Estimates for ideal, clean interfaces

ML-r²SCAN+rVV10 gives P63/mcm Ta5N6(0001) on P63/mmc Zn(0001) a work of separation of 2.23 J/m².
ML-r²SCAN+rVV10 gives the TiAl-terminated Ti3AlC(111)–Ce(001) interface (remark: this method has passed no lab check, and failed one on pairs that react) a work of separation of 2.79 J/m².
ML-r²SCAN+rVV10 gives antiperovskite Ti3AlC(100)/tetragonal Co2B(110) a work of separation of 4.51 J/m².
ML-r²SCAN+rVV10 gives fcc Co(111)/monoclinic ZnWO4(110) (remark: this method failed a lab check: work of separation) a work of separation of 1.57 J/m².